fcc Ni(100) on top of PtV2(100) [Pa-3] by ML-r²SCAN+rVV10 with HSE06 band edges (remark: this method failed a lab check) -> n-type barrier height 1.06 eV
Fm-3m LuS(100) on Fm-3m SrSe(100) by ML-r²SCAN+rVV10 with HSE06 band edges (remark: this method failed a lab check) -> n-type barrier height 0.13 eV
tetragonal TiH2(101) on top of InSe(0001) [P-6m2] by ML-r²SCAN+rVV10 with HSE06 band edges (remark: this method failed a lab check) -> n-type barrier height -0.22 eV
hexagonal YB2(11-20) on top of cubic PbSe(100) by ML-r²SCAN+rVV10 with HSE06 band edges (remark: this method failed a lab check) -> n-type barrier height -0.23 eV
P63/mmc Er(10-10) on P63/mmc WSe2(0001) by ML-r²SCAN+rVV10 with HSE06 band edges (remark: this method failed a lab check; 4f levels left out) -> n-type barrier height 0.51 eV
orthorhombic Pt3Ge2(100) on top of rhombohedral ScAlCO(10-11) by ML-r²SCAN+rVV10 with HSE06 band edges (remark: this method failed a lab check) -> n-type barrier height 0.89 eV
Fm-3m Ir(110) on Pnnm FeP2(010) by ML-r²SCAN+rVV10 with HSE06 band edges (remark: this method failed a lab check) -> n-type barrier height 0.41 eV
I4/mmm In(101) on P4/nmm NaMgAs(001) by ML-r²SCAN+rVV10 with HSE06 band edges (remark: this method failed a lab check) -> n-type barrier height 0.76 eV